Estimated by a model fitted to DFT

| Crystal | Theory | Remark | W_sep [J/m²] |
|---|---|---|---|
| P4/nmm Ta2Se(001) on Pm-3m SrHg(100) | ML-predicted r2SCAN+rVV10 | - | 1.2 |
| Pm-3m BaMoO3 (100)/P6/mmm yttrium disilicide (11-20) interface | ML-predicted r2SCAN+rVV10 | - | 2.2 |
| P21/m zirconium trisulfide (001)/Fd-3m MgRh2O4 (110) interface | ML-predicted r2SCAN+rVV10 | - | 0.9 |
| P21/c hafnium oxide (111)/P4/nmm bismuth oxyiodide (001) interface | ML-predicted r2SCAN+rVV10 | - | 0.3 |
| Pm-3m TlCl(110) on I-42m Ag2BaGeS4(110) | ML-predicted r2SCAN+rVV10 | - | 0.6 |
| P-1 HZO (001) [baddeleyite (001)]/P4/nmm tungsten trioxide (001) interface | ML-predicted r2SCAN+rVV10 | - | 1.3 |
| Cu(001) on TaC(110) (rock salt structure) | ML-predicted r2SCAN+rVV10 | this method has passed no lab check, and failed one on pairs that react | 3.7 |
| I-42d silver gallium selenide (101)/I4/mmm Th2N2Te (103) interface | ML-predicted r2SCAN+rVV10 | - | 0.7 |
| P21/c Pt5Se4 (001)/Cmcm scandium digermanide (010) interface | ML-predicted r2SCAN+rVV10 | - | 2.3 |
| P63/mmc Ta2AlC (0001)/Fm-3m potassium oxide (111) interface | ML-predicted r2SCAN+rVV10 | this method failed a lab check: work of separation | 0.7 |
| Pnma palladium monosilicide (111)/I4/mmm Sr4As2O (001) interface | ML-predicted r2SCAN+rVV10 | this method failed a lab check: work of separation | 1.3 |
| Pm-3m AuZn(110) on Pnma SrNbO3(100) | ML-predicted r2SCAN+rVV10 | - | 2 |
| I4/mcm pentamolybdenum trisilicide (100)/C2/m tantalum ditelluride (20-1) interface | ML-predicted r2SCAN+rVV10 | - | 1.4 |
| Fm-3m zirconium nitride (100)/Cc gallium(III) selenide (010) interface | ML-predicted r2SCAN+rVV10 | this method failed a lab check: work of separation | 1.4 |
| R-3m LiPb (11-20)/Pnma platinum monogermanide (001) interface | ML-predicted r2SCAN+rVV10 | - | 1.5 |
| Pbam Y4C5 (110)/Pnma dinickel silicide (100) interface | ML-predicted r2SCAN+rVV10 | - | 3 |
| Pm-3m HfRu (110)/Pm-3m ScPd3 (110) interface | ML-predicted r2SCAN+rVV10 | - | 4.1 |
| R-3m Pt2Te3 (0001)/Pm-3m LaPb3 (100) interface | ML-predicted r2SCAN+rVV10 | - | 1.1 |
| P-3m1 tantalum hemicarbide (10-10)/I41md tantalum phosphide (001) interface | ML-predicted r2SCAN+rVV10 | - | 5.7 |
| P-3m1 silver subfluoride (01-11)/Cmcm chromium monoboride (010) interface | ML-predicted r2SCAN+rVV10 | - | 2.7 |
| P-6m2 molybdenum monocarbide (10-10)/P63/mcm Zr5Al3C (0001) interface | ML-predicted r2SCAN+rVV10 | - | 4.5 |
| zirconium (0001) on Sr-terminated strontium hafnate (010) | ML-predicted r2SCAN+rVV10 | this method failed a lab check: a work of adhesion's change between two substrates | 1.6 |
| Pmmn Ag3Sn (001)/P-62m Pd2Ge (11-21) interface | ML-predicted r2SCAN+rVV10 | - | 2 |
| Fm-3m Pt(111) on Fm-3m Co2MnSi(211) | ML-predicted r2SCAN+rVV10 | - | 4.4 |
| cobalt (0001) on molybdenum mononitride (10−11) | ML-predicted r2SCAN+rVV10 | this method has passed no lab check, and failed one on pairs that react | 3.4 |
| P6/mmm LaZn5 (11-21)/P212121 silver metasilicate (010) interface | ML-predicted r2SCAN+rVV10 | this method failed a lab check: work of separation | 2.6 |
| P63mc CuI(11-20) on R-3m Sb2Te2Se(0001) | ML-predicted r2SCAN+rVV10 | - | 0.2 |
| Cmce Ba2PdF6(100) on Fm-3m NaBr(100) | ML-predicted r2SCAN+rVV10 | - | 0.6 |
| Pm-3m Ti3AlC (100)/P63/mmc molybdenum ditelluride (0001) interface | ML-predicted r2SCAN+rVV10 | this method failed a lab check: work of separation | 1 |
| Pm-3m ScRh3(100) on Pnma Bi2S3(100) | ML-predicted r2SCAN+rVV10 | this method failed a lab check: work of separation | 2.1 |
| Cmcm YGe (010)/Pnma SRO (100) interface | ML-predicted r2SCAN+rVV10 | - | 2.6 |
| Fm-3m Co2MnSi (110)/P6/mmm magnesium diboride (10-10) interface | ML-predicted r2SCAN+rVV10 | - | 3.7 |